Machine-learning estimates for known or invented materials.

When orthorhombic GdUTe6 [Amm2] is calculated with ML-r²SCAN+rVV10, the bulk elastic modulus is 45 GPa.
When the (001) surface of LiLuScTiO5Cl [P4/nmm] is calculated with ML-r²SCAN+rVV10, the E_vac − E_VBM is 7.6 eV.
We ran ML-r²SCANh on monoclinic NaLi2SiF8 [P2/m] and found that its predicted band-gap energy is 4.0 eV.
We ran ML-r²SCAN+rVV10 on P2_13 CoSi (111)/P-3m1 PtTe2 (0001) (remark: this method failed a lab check) and found that its W_sep is 1.7 J/m2.
We ran ML-r²SCAN+rVV10 on CuZn (110) bonded to Zr-terminated SrZrO3 (101) (orthorhombic perovskite structure) (remark: this method failed a lab check) and found that its W_sep is 1.1 J/m2.
When orthorhombic ordered SrI0.5Br1.5 [Pnma] is calculated with ML-r²SCAN+rVV10, the me* is 0.5 m_0.
When cubic Sc7Al17Ga14Sb2As40 [F-43m] is calculated with ML-r²SCAN and r²SCAN+rVV10, the static dielectric constant ε0 is 15.
When non-crystalline P23Sb21Zn56 is calculated with ML-r²SCAN+rVV10 (remark: a learned potential made the glass), the formation energy E_f is 0.0 eV/atom.
We ran ML-r2SCAN on the rhombohedral Y2Co14Ga3(10-17) surface [R3m] and found that its DFT-r2SCAN adsorption energy of atomic chlorine is -2.4 eV.
We ran ML-r2SCAN on LaRh3 on c-BN(001) and found that its specific interfacial energy is 3.4 J/m2.
We ran ML-r²SCAN+rVV10 on W (110) bonded to TiSi (001) (FeB structure) (remark: this method failed a lab check) and found that its W_sep is 4.3 J/m2.
When monoclinic Ag2Sn3As6 [C2/m] is calculated with ML-HSE06, the predicted band-gap energy is 0.0 eV.